ML estimates for known or invented materials.

Within ML-r2SCAN+rVV10, melt-quenched amorphous Y2O3–Ta2O5 (76 mol% Y2O3, 24 mol% Ta2O5) (remark: a learned potential made the glass) is found to have an average cation coordination number of 6.4.

melt-quenched amorphous TiO2–GeO2–SiO2 (84 mol% TiO2, 11 mol% GeO2, 5 mol% SiO2) was studied in ML-r2SCAN+rVV10 (remark: a learned potential made the glass), where its average cation coordination number equals 5.4.

melt-quenched amorphous In2O3–B2O3 (58 mol% In2O3, 42 mol% B2O3) was studied in ML-r2SCAN+rVV10 (remark: a learned potential made the glass), where its average cation coordination number equals 4.8.

Within ML-r2SCAN+rVV10, amorphous Hf48Zr34Lu18 oxide (remark: a learned potential made the glass) is found to have an average cation coordination number of 6.4.

Within ML-r2SCAN+rVV10, melt-quenched amorphous Si0.53Mg0.47O1.02N0.34 (remark: a learned potential made the glass) is found to have an average cation coordination number of 4.4.

amorphous In42Sn30Si28 oxide was studied in ML-r2SCAN+rVV10 (remark: a learned potential made the glass), where its average cation coordination number equals 5.2.

Within ML-r2SCAN+rVV10, amorphous Hf79Sb14Al7 oxynitride with 9% N (remark: a learned potential made the glass) is found to have an average cation coordination number of 6.0.

Within ML-r2SCAN+rVV10, melt-quenched amorphous (Al2O3)0.258(ZrO2)0.491(BaO)0.252 (remark: a learned potential made the glass) is found to have an average cation coordination number of 5.7.